Surrogate-model predictions

| compound | functional | remark | work of separation [J/m2] |
|---|---|---|---|
| cubic SnF3(100)/tetragonal CaHCl(001) stack | estimated r2SCAN+rVV10 | - | 0.44 |
| cubic LaH2(111)/orthorhombic LaOS(110) stack | estimated r2SCAN+rVV10 | this method failed a lab check: work of separation | 2.07 |